Approximate values from a learned model for known or invented materials:

When β′-TaRu (101)/tetragonal CuAlS2 (101) is calculated with ML-r²SCAN+rVV10 with HSE06 band edges (remark: this method failed a lab check), the E_c − E_F at the interface is 1.52 eV. When hexagonal Co (0001)/antifluorite Be2C (111), lattice match 2 is calculated with ML-r²SCAN+rVV10 with HSE06 band edges (remark: this method failed a lab check), the E_c − E_F at the interface is 1.24 eV.